Predictions of a model fitted to DFT (not first-principles results):

[ML-r²SCAN] ScGa3Ni13H7 (space group I4/m): plasma frequency = 3.15 eV
[ML-r²SCAN] Ag2 As1 S1 (space group Cm): plasma frequency = 3.07 eV